Calculated results with some random noise added

Within approximate HSE06, a Cl dopant on an O site complexed with a missing O atom in corundum (aluminium oxide) is found to have a (3+/2+) triple donor level above the valence band of 3.18 eV.
A S dopant on an O site complexed with a Sc dopant on a Hf site in baddeleyite-type hafnium dioxide was studied in approximate HSE06 (remark: the host may rearrange around S_O–Sc_Hf(+7); S_O–Sc_Hf(+7) may not be converged; S_O–Sc_Hf(+5) may not be converged; a level of S_O–Sc_Hf may be missing), where its (7+/5+) transition level below the conduction band equals 5.46 eV.